Estimates for ideal, clean interfaces

ML-estimated r2SCAN+rVV10 predicts that Fddd TiSi<sub>2</sub>(001) on a P-3m1 BaMg<sub>2</sub>Sb<sub>2</sub>(0001) substrate (remark: this method failed a lab check: work of separation) has a work of separation of 1.58 J/m².
ML-estimated r2SCAN+rVV10 gives P4<sub>2</sub>/mnm MoO<sub>2</sub>(001) on a P-3m1 MgI<sub>2</sub>(0001) substrate (remark: this method failed a lab check: work of separation) a work of separation of 0.34 J/m².